Machine-learning estimates, not calculations

ML-estimated r²SCAN+rVV10 gives an Y5Si3(10-10)/CaCl2(010) junction (remark: this method failed a lab check: work of separation) a work of separation (WoS) of 0.88 J/m2.
ML-estimated r²SCAN+rVV10 predicts that Cmcm ScGe(111) on P4/mmm MnPd(110) has a work of separation (WoS) of 2.65 J/m2.